Machine-learning estimates, not calculations

wurtzite aluminum nitride, K-on-Al substitution complexed with the N self-interstitial (K_{Al}–N_{i}) by estimated HSE06 hybrid DFT → complex binding energy for (K_{Al}–N_{i})^2- formed from K_{Al}^2- + N_{i}^0 (isolated defects minus complex) 0.78 eV